Surrogate-model predictions

monoclinic hafnium oxide (space group P2_1/c), (Ti_Hf–Cu_i) defect complex
functional: estimated HSE06
remark: shallow levels aren't counted
transition level above valence band (+1/0): 3.34 eV

4H-silicon carbide (space group P6_3mc), (Al_Si–Ni_Si) defect complex
functional: estimated HSE06
remark: shallow levels aren't counted
transition level above valence band (-1/-2): 1.49 eV